Surrogate-model predictions

With ML-r2SCAN meta-GGA, we obtain for Ca migration by the vacancy mechanism in SiC [F-43m] (3C, on C's site, paired with a vacancy of C, charge +2) a migration barrier of 5.42 eV.

Calculations on diffusion of zirconium-site boron via zirconium vacancies in zirconia [No. 14] (monoclinic, -5 charge state) with estimated r2SCAN meta-GGA yield a migration barrier of 2.16 eV.

With ML-estimated r2SCAN meta-GGA, we obtain for Re migration by the interstitial mechanism in Al2O3 [R-3c] (corundum, charge +1) a migration barrier of 3.38 eV.

Calculations on Br migration by the interstitial mechanism in LaAlO3 [R-3c] (rhombohedral, charge -1) with ML-predicted HSE06 hybrid DFT yield a migration barrier of 1.17 eV.